K2AuCl4 (P4/mmm) was studied in ML-r2SCAN+rVV10 shifted to the HSE06 gap, where its n(0) equals 1.85.